Estimates, from a fitted model

# ML-estimated atomic volume Ω [Å³]; ML-estimated enthalpy of formation [eV/atom]; ML-estimated Debye temperature [K]; ML-estimated Young's modulus [GPa]; ML-estimated room-temperature thermal conductivity [W/(m K)]
Ca3CdC6Se6N6Cl2, 21.4 -0.45 200 26.5 1.6
Yb0.4Y0.6AlO3, 10.37 -3.72 630 289 5.1
ScOCl, 17.89 -3.34 360 71 8
ZnHo2Si2, 19.82 -0.76 380 167 17
GaH5C5NBr0.15Cl2.85, 15.04 -0.31 190 11.2 1.6
CoK2O8P2Sr, 14.18 -2.61 400 72 1.9
Cs3ZrCr3As3O20, 17.25 -1.94 280 46.4 1.8
CaPF7, 13.14 -3.31 330 40.5 1.7
GaCuLiF6, 10.85 -2.64 430 91 3.0
V5Cs3O14, 17.51 -2.43 280 52 1.5
Mg2PI, 26.1 -1.03 280 55 2.7
CsNb3.99Ta0.01Br11, 27.4 -1.27 160 32.0 1.2
CsSi2As3, 28.1 -0.38 200 37.5 3.6
As7BiEu5Si2, 26.1 -1.01 210 69 1.2
C22H26OSe2Nb2, 10.37 -0.05 260 14.1 2.5
SrBaP4O12 (P2_1/c), 13.71 -2.86 400 73 1.7
Gd3Ge3Br2, 25.2 -1.28 220 65 3.6
K0.98Na0.02EuSe2, 29.5 -1.81 190 44.7 1.8
K2LiZn2H5C4O14, 10.70 -1.65 380 51 1.1
PbCaNa2P2O8, 12.88 -2.54 400 86 1.6
GaLa3Se5O, 24.3 -2.19 240 79 1.2
MgNiAs4O12, 12.04 -1.63 480 121 4.5
CsAs4ClO6, 19.26 -1.48 220 35.4 1.9
LiP3Pd (I4mm), 16.66 -0.51 360 96 5.9